Estimated by a model fitted to DFT

* cubic Ti2C (100)/trigonal MgCl2 (0001): ML-r2SCAN+rVV10 (remark: this method failed a lab check: work of separation) work of separation 0.4 J/m²
* P-62m Pd2Si(10-10) on Fm-3m Pd(111): ML-r2SCAN+rVV10 work of separation 3.69 J/m²
* cubic TiC (100)/trigonal NiTe2 (0001): ML-r2SCAN+rVV10 work of separation 0.65 J/m²
* Mo-terminated A15-type Mo3Si (110) covered by Mg (0001): ML-r2SCAN+rVV10 (remark: this method has passed no lab check, and failed one on pairs that react) work of separation 2.62 J/m²
* cubic LuRh2 (110)/tetragonal TaP (103): ML-r2SCAN+rVV10 work of separation 3.7 J/m²
* Fm-3m KBr(100) on P63/mmc GaSe(0001): ML-r2SCAN+rVV10 work of separation 0.2 J/m²
* cubic TbHg (111)/trigonal Sb2Te (0001): ML-r2SCAN+rVV10 work of separation 2.19 J/m²
* hexagonal Ru7B3 (10-10)/rhombohedral B (01-12): ML-r2SCAN+rVV10 (remark: this method failed a lab check: work of separation) work of separation 4.48 J/m²
* B-type pentoxide-type Ta2O5 (100) covered by Nb (110): ML-r2SCAN+rVV10 (remark: this method failed a lab check: a work of adhesion's change between two substrates) work of separation 2.15 J/m²
* tetragonal Ti4O5 (100)/tetragonal Nb4O5 (101): ML-r2SCAN+rVV10 work of separation 3.01 J/m²
* Cc Cu2GeS3(010) on I-42d ZnGeP2(110): ML-r2SCAN+rVV10 work of separation 1.74 J/m²
* N-terminated antiperovskite-type Ti3AlN (001) covered by Na (110): ML-r2SCAN+rVV10 (remark: this method has passed no lab check, and failed one on pairs that react) work of separation 0.84 J/m²
* Pb(111) on Ta3N5(110) (pseudobrookite structure): ML-r2SCAN+rVV10 (remark: this method failed its lab check) work of separation 0.82 J/m²
* cubic Cr3Si (100)/cubic YZn (100): ML-r2SCAN+rVV10 work of separation 3.41 J/m²
* hexagonal Pd2Ge (11-21)/rhombohedral NiS (10-11): ML-r2SCAN+rVV10 work of separation 1.78 J/m²
* CuAl2-type Ta2Si (112) covered by Cu (111): ML-r2SCAN+rVV10 (remark: this method has passed no lab check, and failed one on pairs that react) work of separation 3.53 J/m²